Ag(001) on LiNbO3(11−20) (lithium niobate structure) was studied in ML-r²SCAN+rVV10 with HSE06 band edges, where its n-type Schottky barrier height equals 0.69 eV. Within ML-r²SCAN+rVV10 with HSE06 band edges, NiAl(110) on a MgTiO3(10−14) substrate is found to have an n-type Schottky barrier height of 1.00 eV. Within ML-r²SCAN+rVV10 with HSE06 band edges, Fe(110) on an Y2SiO5(−111) substrate is found to have an n-type Schottky barrier height of 2.68 eV. Within ML-r²SCAN+rVV10 with HSE06 band edges, Pt3Sn(111) on a polar orthorhombic hafnia-type HfO2(100) substrate is found to have an n-type Schottky barrier height of 2.35 eV. Within ML-r²SCAN+rVV10 with HSE06 band edges, Zn(0001) on a brookite-type TiO2(110) substrate is found to have an n-type Schottky barrier height of 0.42 eV. Au(111) on a quartz-type GeO2(0001) substrate was studied in ML-r²SCAN+rVV10 with HSE06 band edges, where its n-type Schottky barrier height equals 0.77 eV. Within ML-r²SCAN+rVV10 with HSE06 band edges, Co(0001) on a TiO2-terminated BaTiO3(001) substrate is found to have an n-type Schottky barrier height of 0.11 eV. Ca(001) on a NaTaO3(001) substrate was studied in ML-r²SCAN+rVV10 with HSE06 band edges, where its n-type Schottky barrier height equals -0.18 eV.